Formula	Space group	System	Functional	Remark	Result
(661) Ni3Fe surface	Cmmm	-	ML-r²SCAN	-	surface formation energy 2.42 J/m^2
A15 W	-	dilute-limit Ba incorporation	ML-r²SCAN	-	dissolution energy from the elemental solute 7.35 eV
TaGaN2	P63/mmc	-	ML-DD-RSH-CAM with spin-orbit coupling	-	predicted bandgap energy 0.61 eV
amorphous silicon aluminum yttrium oxide (Si0.56Al0.34Y0.1O1.78)	-	-	ML-r²SCAN	a learned potential made the glass	formation energy per atom -3.06 eV atom⁻¹
Ga5CuS8	F-43m	-	ML-r²SCAN	-	shear elastic modulus 41.2 GPa
Co9MnWV	Immm	-	ML-r²SCAN	-	E_f 0.03 eV atom⁻¹
Al2HgSe4	I-4	Al vacancy defect, in the growth environment that most promotes this defect	ML-r2SCAN with HSE06 band edges	further charges may be stable	midgap formation energy 2.10 eV
(011) GdCN2F surface	Pnma	from the bulk band edges	ML-HSE06	-	VBM depth below vacuum 6.65 eV
(30-1) Zn2Cd2TeS3 surface	C2	from the bulk band edges	ML-r2SCAN+rVV10	-	VBM depth below vacuum 5.95 eV
a-Ti-Si-O (cation ratio Ti:Si = 75:25)	-	-	ML-r2SCAN+rVV10	a learned potential made the glass	formation energy per atom -3.19 eV atom⁻¹
a-S-Se-Sb-Si (36 at.% Se, 13 at.% Sb and 9 at.% Si, balance S)	-	-	ML-HSE06	a learned potential made the glass	predicted Eg (without band tails) 2.19 eV
Li(110) on TaN-ended TaN(0001) (ε-TaN structure)	-	-	ML-r2SCAN+rVV10	this method failed a lab check	reversible work per unit area to separate the interface into two free surfaces 3.04 J/m^2
(001) Al2Ni8Ge surface	C2/m	-	ML-r²SCAN	-	workfunction 4.74 eV
mariinskite (Cr2BeO4)	-	-	ML-HSE06	-	ion-clamped dielectric constant 4.42
CuCo2Sc8C8	Cmme	-	ML-r²SCAN	-	shear elastic modulus 86 GPa
Re (10-10) deposited on NdS (100)	-	-	ML-r2SCAN+rVV10	this method failed a lab check	work per unit area to separate the interface into two free surfaces 2.31 J/m^2